# Neural-network predictions (not calculations)

We ran ML-r2SCAN on tetragonal CoGaRh₂Bi (#129) and found that its product of resistivity and mean free path is 17 ×10⁻¹⁶ Ω m².

We ran ML-r2SCAN on orthorhombic ordered In₁.₅Al₄.₅Sn (#71) and found that its product of resistivity and mean free path is 10 ×10⁻¹⁶ Ω m².